Values estimated by a neural network.

NbSi$_{2}$(11$\bar{2}$1) (C40 type) with an Ag(111) overlayer by ML-r2SCAN+rVV10 (remark: this method failed a lab check) → work of separation 2.16 J/m²
Mo$_{2}$N(101) (anti-anatase type) with a Zn(0001) overlayer by ML-r2SCAN+rVV10 (remark: this method failed a lab check) → work of separation 2.22 J/m²
TaN-terminated Ta$_{2}$N($\bar{1}$2$\bar{1}$1) (ε-Fe2N type) with a Pd(111) overlayer by ML-r2SCAN+rVV10 (remark: this method failed a lab check) → work of separation 4.59 J/m²
VC(110) (rock salt type) with a Pb(111) overlayer by ML-r2SCAN+rVV10 (remark: this method failed a lab check) → work of separation 2.03 J/m²
Tl(0001) on Si2N2O(110) (sinoite structure) by ML-r2SCAN+rVV10 (remark: this method failed a lab check) → work of separation 0.91 J/m²
VB(111) (CrB type) with a Cd(0001) overlayer by ML-r2SCAN+rVV10 (remark: this method failed a lab check) → work of separation 1.92 J/m²
YAlO$_{3}$(010) (orthorhombic perovskite type) with an Ag(001) overlayer by ML-r2SCAN+rVV10 (remark: this method failed a lab check) → work of separation 1.43 J/m²
V-terminated VB$_{2}$(0001) (aluminium diboride type) with a TiN(001) overlayer by ML-r2SCAN+rVV10 (remark: this method failed a lab check) → work of separation 3.24 J/m²
Si$_{3}$N$_{4}$(10$\bar{1}$0) (α-silicon nitride structure) with an In(101) overlayer by ML-r2SCAN+rVV10 (remark: this method failed a lab check) → work of separation 1.50 J/m²
B-terminated ReB$_{2}$(0001) (rhenium diboride type) with an In(101) overlayer by ML-r2SCAN+rVV10 (remark: this method failed a lab check) → work of separation 1.14 J/m²
Mg(0001) on WO2(100) (tugarinovite structure) by ML-r2SCAN+rVV10 (remark: this method failed a lab check) → work of separation 1.68 J/m²
IrO$_{2}$(100) (rutile type) with a Pt(111) overlayer by ML-r2SCAN+rVV10 (remark: this method failed a lab check) → work of separation 2.40 J/m²
KCl(110) (rock salt type) with a K(110) overlayer by ML-r2SCAN+rVV10 (remark: this method failed a lab check) → work of separation 0.19 J/m²
Au(111) on Sn-ended Zr2SnC(0001) (211 MAX structure) by ML-r2SCAN+rVV10 (remark: this method failed a lab check) → work of separation 2.24 J/m²
C-terminated Ti$_{3}$AlC(001) (antiperovskite type) with a W(110) overlayer by ML-r2SCAN+rVV10 (remark: this method failed a lab check) → work of separation 4.60 J/m²
TiN(110) (rock salt type) with a La(111) overlayer by ML-r2SCAN+rVV10 (remark: this method failed a lab check) → work of separation 3.17 J/m²